Approximate values: calculated results with some random noise added.

Estimated association energy for neutral defects (isolated defects minus complex) for a tin-on-hafnium substitution adjacent to a lutetium-on-hafnium substitution in baddeleyite-type HfO₂ (approximate HSE): 0.21 eV.
Q: What is the approximate HSE association energy for neutral defects (isolated defects minus complex) for an interstitial hydrogen atom adjacent to an interstitial hydrogen atom in zinc blende GaSb? A: about 2.47 eV.
The approximate HSE number for the association energy for neutral defects (isolated defects minus complex) of Zr on Sc's site next to a vacancy of Sc in cubic Sc2O3 (Ia-3) is about 3.56 eV.
Going by approximate HSE, the association energy for neutral defects (isolated defects minus complex) for a titanium-on-silicon substitution adjacent to a magnesium-on-silicon substitution in beta-Si₃N₄ (P6₃/m) should be 0.6 eV.
The approximate HSE prediction for the association energy for neutral defects (isolated defects minus complex) of Au on Si's site next to a vacancy of Si in diamond cubic Si (Fd-3m) is 3.3 eV.
What does approximate HSE give for the association energy for neutral defects (isolated defects minus complex) of a substitutional zinc atom adjacent to a substitutional bismuth atom in diamond cubic Si? 2.23 eV.
In approximate HSE, the association energy for neutral defects (isolated defects minus complex) associated with a titanium-on-aluminum substitution adjacent to a silicon-on-aluminum substitution in wurtzite AlN (P6₃mc) is about 1.40 eV.
Turning to an interstitial fluorine atom adjacent to a magnesium-on-zirconium substitution in baddeleyite (ZrO₂) (remark: Mg_Zr–F_i(-1) can rearrange into a lower defect; Mg_Zr–F_i can rearrange into a lower defect; the host may rearrange around F_i(0); F_i can rearrange into a lower defect), the approximate HSE association energy for neutral defects (isolated defects minus complex) amounts to about 0.45 eV.
For a phosphorus-on-silicon substitution adjacent to a nitrogen-on-carbon substitution in zinc blende SiC, we find the approximate HSE association energy for neutral defects (isolated defects minus complex) to be -0.62 eV.
